Machine-learning estimates, not calculations

With estimated r2SCAN+rVV10, we obtain for Fm-3m VN(100) on Fd-3m Ge(111) (remark: this method failed a lab check: work of separation) a work of separation of 1.44 J/m².
With estimated r2SCAN+rVV10, we obtain for CaZn₂P₂ (0001)/MgMoN₂ (10-10) a work of separation of 1.27 J/m².
Calculations on Fm-3m Pb(110) on Fm-3m Co(110) with estimated r2SCAN+rVV10 yield a work of separation of 2.59 J/m².
Calculations on HfSiS (001)/GeS (100) with estimated r2SCAN+rVV10 (remark: this method failed a lab check: work of separation) yield a work of separation of 0.33 J/m².
Calculations on ThRh₃ (111)/NiB (010) with estimated r2SCAN+rVV10 yield a work of separation of 3.34 J/m².
With estimated r2SCAN+rVV10, we obtain for Sn (100)/Ru (10-11) a work of separation of 3.38 J/m².
Calculations on IrO₂ (100)/TlBiTe₂ (0001) with estimated r2SCAN+rVV10 (remark: this method failed a lab check: work of separation) yield a work of separation of 1.17 J/m².
With estimated r2SCAN+rVV10, we obtain for I-42m Ag2BaGeS4(100) on Cmcm La3TaO7(110) a work of separation of 0.97 J/m².
Calculations on ScNi₂ (110)/InSe (0001) [P6₃/mmc] with estimated r2SCAN+rVV10 (remark: this method failed a lab check: work of separation) yield a work of separation of 1.69 J/m².
Calculations on NiGe (101)/Bi₂SiO₅ (110) with estimated r2SCAN+rVV10 (remark: this method failed a lab check: work of separation) yield a work of separation of 1.17 J/m².
Calculations on hexagonal Co (0001)/GaF₃ (11-20) with estimated r2SCAN+rVV10 (remark: this method failed a lab check: work of separation) yield a work of separation of 0.67 J/m².
Calculations on Ru (10-10)/LiGa (100) with estimated r2SCAN+rVV10 yield a work of separation of 3.07 J/m².
Calculations on Pt (111)/Pr (0001) with estimated r2SCAN+rVV10 yield a work of separation of 4.5 J/m².
Calculations on P4/nmm LaCuOSe(101) on Fm-3m Li3Sb(111) with estimated r2SCAN+rVV10 yield a work of separation of 1.13 J/m².
Calculations on Nb₃Au (100)/TaN (10-11) [P-62m] with estimated r2SCAN+rVV10 yield a work of separation of 3.95 J/m².
With estimated r2SCAN+rVV10, we obtain for TaB₂ (0001)/HfSi (110) a work of separation of 4.01 J/m².
Calculations on Pm-3m Ni3Ge(110) on Pm-3m PdCu3(110) with estimated r2SCAN+rVV10 yield a work of separation of 4.7 J/m².
Calculations on P4/nmm CuMnAs(001) on R-3m CuGaO2(01-12) with estimated r2SCAN+rVV10 (remark: this method failed a lab check: work of separation) yield a work of separation of 1.41 J/m².
With estimated r2SCAN+rVV10, we obtain for Pd₃S (110)/Zn₂SnO₄ (100) [spinel (110)] (remark: this method failed a lab check: work of separation) a work of separation of 1.75 J/m².
Calculations on Ni₃Ge (110)/RhF₃ (01-12) with estimated r2SCAN+rVV10 (remark: this method failed a lab check: work of separation) yield a work of separation of 2.13 J/m².
With estimated r2SCAN+rVV10, we obtain for BaCu₄S₃ (010)/cubic ZnS (111)A a work of separation of 0.56 J/m².
Calculations on SrHg (111)/SeO₂ (100) with estimated r2SCAN+rVV10 (remark: this method failed a lab check: work of separation) yield a work of separation of 2.17 J/m².
With estimated r2SCAN+rVV10, we obtain for Sc(0001) on Ti-ended Ti2AlN(0001) (211 MAX structure) (remark: this method has passed no lab check, and failed one on pairs that react) a work of separation of 3.6 J/m².
With estimated r2SCAN+rVV10, we obtain for I-42m Cu2ZnGeS4(110) on Immm LiC(011) a work of separation of 0.85 J/m².